Estimated by a model fitted to DFT

Calculations on Pnma Ir2Si(001) on Pnma YFeO3(100) with ML-predicted r²SCAN+rVV10 (remark: this method failed a lab check: work of separation) yield a work of interfacial separation of 2.6 J m⁻².
Calculations on tetragonal Nb5Te4(100)/cubic TmIn3(110) with ML-predicted r²SCAN+rVV10 yield a work of interfacial separation of 1 J m⁻².
With ML-predicted r²SCAN+rVV10, we obtain for cubic YPd3(100)/cubic germanium(100) (remark: this method failed a lab check: work of separation) a work of interfacial separation of 3.7 J m⁻².
With ML-predicted r²SCAN+rVV10, we obtain for Fm-3m AgBr(100) on P42/mnm NiF2(110) a work of interfacial separation of 0.5 J m⁻².
With ML-predicted r²SCAN+rVV10, we obtain for cubic TmTl(110)/cubic TmMg(100) a work of interfacial separation of 2.1 J m⁻².
With ML-predicted r²SCAN+rVV10, we obtain for P63/mmc Mg(0001) on P4/nmm AcOCl(001) (remark: this method failed a lab check: work of separation) a work of interfacial separation of 0.2 J m⁻².
Calculations on tetragonal manganese aluminum (001)/cubic TbMg(111) with ML-predicted r²SCAN+rVV10 yield a work of interfacial separation of 2.6 J m⁻².
Calculations on Pm-3m LaCd(100) on I4/mcm TiSb2(101) with ML-predicted r²SCAN+rVV10 yield a work of interfacial separation of 2.2 J m⁻².
With ML-predicted r²SCAN+rVV10, we obtain for a platinum(111) coating on α-cristobalite-type silica(111) (remark: this method failed a lab check: a work of adhesion's change between two substrates) a work of separation (WoS) of 0.7 J m⁻².
With ML-predicted r²SCAN+rVV10, we obtain for I41md NbAs(101) on C2/m Nb6C5(110) a work of interfacial separation of 3.1 J m⁻².
Calculations on R-3m MgAl2Se4(0001) on P-3m1 BaMg2P2(0001) with ML-predicted r²SCAN+rVV10 yield a work of interfacial separation of 0.3 J m⁻².
Calculations on cubic ZrMo2(110)/hexagonal cadmium selenide (11-20) with ML-predicted r²SCAN+rVV10 (remark: this method failed a lab check: work of separation) yield a work of interfacial separation of 2 J m⁻².
With ML-predicted r²SCAN+rVV10, we obtain for Fm-3m Co2FeAl(100) on R-3m PtTe(0001) a work of interfacial separation of 2.2 J m⁻².
With ML-predicted r²SCAN+rVV10, we obtain for hexagonal Ta3AlC2(0001)/hexagonal molybdenum disulfide (0001) (remark: this method failed a lab check: work of separation) a work of interfacial separation of 2.2 J m⁻².
Calculations on rhombohedral diyttrium carbide (10-14)/cubic Ta3Al2C(100) with ML-predicted r²SCAN+rVV10 yield a work of interfacial separation of 3 J m⁻².
With ML-predicted r²SCAN+rVV10, we obtain for cubic dititanium carbide (100)/cubic sodium bromide (100) (remark: this method failed a lab check: work of separation) a work of interfacial separation of 0.5 J m⁻².
Calculations on Fm-3m PbS(100) on Pnnm FeP2(101) with ML-predicted r²SCAN+rVV10 yield a work of interfacial separation of 0.9 J m⁻².
With ML-predicted r²SCAN+rVV10, we obtain for triclinic HZO(001) [baddeleyite (001)]/orthorhombic K2PtS2(001) a work of interfacial separation of 0.5 J m⁻².
Calculations on P4/nmm LaSF(001) on Fm-3m Ba2MgWO6(100) with ML-predicted r²SCAN+rVV10 yield a work of interfacial separation of 1 J m⁻².
Calculations on orthorhombic hafnium monosilicide (210)/cubic gold(111) with ML-predicted r²SCAN+rVV10 yield a work of interfacial separation of 2.5 J m⁻².
With ML-predicted r²SCAN+rVV10, we obtain for orthorhombic BaPd(111)/orthorhombic dinickel silicide (001) a work of interfacial separation of 2.3 J m⁻².
With ML-predicted r²SCAN+rVV10, we obtain for orthorhombic molybdenum diphosphide (111)/cubic calcium(111) a work of interfacial separation of 2.3 J m⁻².
With ML-predicted r²SCAN+rVV10, we obtain for a lead(001) coating on C-terminated Ti3AlC(001) (remark: this method has passed no lab check, and failed one on pairs that react) a work of separation (WoS) of 1.6 J m⁻².
Calculations on cubic vanadium(100)/rhombohedral Bi2GeTe4(0001) with ML-predicted r²SCAN+rVV10 (remark: this method failed a lab check: work of separation) yield a work of interfacial separation of 2.3 J m⁻².
With ML-predicted r²SCAN+rVV10, we obtain for trigonal platinum disulfide (0001)/trigonal SrMg2Sb2(0001) a work of interfacial separation of 0.5 J m⁻².
Calculations on titanium dioxide (101) (P4_2/mnm)/trigonal SrGeTeO6(11-20) with ML-predicted r²SCAN+rVV10 yield a work of interfacial separation of 1.5 J m⁻².
With ML-predicted r²SCAN+rVV10, we obtain for cubic thorium(100)/tetragonal barium titanate (100) (remark: this method failed a lab check: work of separation) a work of interfacial separation of 2.3 J m⁻².
Calculations on orthorhombic ditungsten carbide (010)/monoclinic magnesium metavanadate (001) with ML-predicted r²SCAN+rVV10 (remark: this method failed a lab check: work of separation) yield a work of interfacial separation of 2.5 J m⁻².
Calculations on tetragonal Ta3B2(100)/cubic cesium auride (110) with ML-predicted r²SCAN+rVV10 (remark: this method failed a lab check: work of separation) yield a work of interfacial separation of 1.5 J m⁻².
With ML-predicted r²SCAN+rVV10, we obtain for cubic VIr3(100)/cubic potassium fluoride (100) (remark: this method failed a lab check: work of separation) a work of interfacial separation of 0.6 J m⁻².
With ML-predicted r²SCAN+rVV10, we obtain for hexagonal titanium(0001)/rhombohedral manganese titanate (10-14) (remark: this method failed a lab check: work of separation) a work of interfacial separation of 3.3 J m⁻².
Calculations on Im-3m Fe(110) on Ibam Ti6Ge5(010) with ML-predicted r²SCAN+rVV10 yield a work of interfacial separation of 3.9 J m⁻².